The ML-estimated Young's modulus of SiC0.8Sn0.2 takes the value 248 GPa.
The ML-estimated Young's modulus of Ta0.26V0.74C takes the value 468 GPa.